Learned estimates of DFT results for materials that may not exist.

We ran ML-r²SCAN on monoclinic Na<sub>2</sub>Si<sub>9</sub>TeRhO<sub>23</sub> (space group Cm) and found that its largest frequency gap in the phonon band structure is 102 1/cm. We ran ML-r²SCAN on cubic Ru3CeB (space group Pm-3m) and found that its largest frequency gap in the phonon band structure is 204 1/cm. We ran ML-r²SCAN on MgGeSeO6 (space group P312) and found that its largest frequency gap in the phonon band structure is 24 1/cm. When La2S3 (space group Fddd) is calculated with ML-r²SCAN+rVV10, the largest frequency gap in the phonon band structure is 9 1/cm. We ran ML-r²SCAN on Ba2SrMgAl2F14 (space group C2/c) and found that its largest frequency gap in the phonon band structure is 43 1/cm. When monoclinic Ca<sub>2</sub>AlGeP (space group P2<sub>1</sub>/m) is calculated with ML-r²SCAN, the largest frequency gap in the phonon band structure is 44 1/cm. When orthorhombic ZrS<sub>2</sub>O<sub>8</sub> (space group Pmn2<sub>1</sub>) is calculated with ML-r²SCAN, the largest frequency gap in the phonon band structure is 299 1/cm. We ran ML-r²SCAN on hexagonal Be<sub>6</sub>Co<sub>21</sub>SiGe (space group P6<sub>3</sub>/mmc) and found that its largest frequency gap in the phonon band structure is 68 1/cm. When CsErZnO3 (space group Cmcm) is calculated with ML-r²SCAN+rVV10, the largest frequency gap in the phonon band structure is 28 1/cm. When tetragonal LaNi<sub>2</sub>B<sub>2</sub>Be (space group I4/mmm) is calculated with ML-r²SCAN, the largest frequency gap in the phonon band structure is 99 1/cm. We ran ML-r²SCAN+rVV10 on monoclinic Na<sub>2</sub>KPaSe<sub>4</sub> (space group P2/m) and found that its largest frequency gap in the phonon band structure is 0 1/cm. We ran ML-r²SCAN on tetragonal K<sub>2</sub>PdCl<sub>4</sub>F<sub>2</sub> (space group I4/mmm) and found that its largest frequency gap in the phonon band structure is 166 1/cm. We ran ML-r²SCAN on orthorhombic AgAuS (space group Cmcm) and found that its largest frequency gap in the phonon band structure is 80 1/cm. We ran ML-r²SCAN on LiAl(CO3)(OH)2 (space group Imma) and found that its largest frequency gap in the phonon band structure is 1991 1/cm. We ran ML-r²SCAN on orthorhombic Ca<sub>7</sub>Zn<sub>3</sub>SnAsP<sub>7</sub> (space group Cmc2<sub>1</sub>) and found that its largest frequency gap in the phonon band structure is 4 1/cm. When hexagonal Zr<sub>5</sub>Si<sub>3</sub> (space group P6<sub>3</sub>/mcm) is calculated with ML-r²SCAN, the largest frequency gap in the phonon band structure is 19 1/cm.